ML-HSE06 hybrid DFT gives BeZr2Se4 [C2/m] a predicted bandgap energy of 0.00 eV.

ML-HSE06 hybrid DFT predicts that Ba2GeTeSe5 [Cmc21] has a predicted bandgap energy of 0.00 eV.

ML-G0W0 with spin-orbit coupling gives ordered CuTe0.5Se0.5 [I-42d] a predicted bandgap energy of 0.40 eV.

ML-HSE06 hybrid DFT gives Ti(Se2O5)(SeO4) [Cc] a predicted bandgap energy of 3.87 eV.

ML-HSE06 hybrid DFT predicts that BaLi3Al4F17 [P21/c] has a predicted bandgap energy of 9.95 eV.

ML-HSE06 hybrid DFT predicts that BaAg2SnSe4 [I222] has a predicted bandgap energy of 0.82 eV.

ML-HSE06 hybrid DFT predicts that ordered Cs4BaMg1.5Zn1.5F12 [P-1] has a predicted bandgap energy of 7.61 eV.

ML-HSE06 hybrid DFT predicts that Sc8Al7Zn14AsO39 [Ima2] has a predicted bandgap energy of 4.37 eV.

ML-HSE06 hybrid DFT gives VSe4 [C2/c] a predicted bandgap energy of 1.48 eV.

ML-G0W0 with spin-orbit coupling gives Rb2Ni2O3 [I213] a predicted bandgap energy of 2.87 eV.

ML-HSE06 hybrid DFT predicts that Na2Ti2O5 [Ccc2] has a predicted bandgap energy of 4.57 eV.

ML-HSE06 hybrid DFT predicts that Tb2O(SeO3)2 [P42/ncm] (remark: 4f levels left out) has a predicted bandgap energy of 4.67 eV.